Predictions of a model fitted to DFT.

monolayer PbI2 on Nb(110) | ML-r²SCAN+rVV10 | unrelaxed work of separation 2.29 J/m²
single-layer lead iodide contacted by gold(100) | ML-r²SCAN+rVV10 | unrelaxed work of separation 0.44 J/m²
monolayer Sb2Te3 on Sn(100) | ML-r²SCAN+rVV10 | unrelaxed work of separation 0.44 J/m²
single-layer hafnium disulfide contacted by thallium(10-10) | ML-r²SCAN+rVV10 | unrelaxed work of separation 0.50 J/m²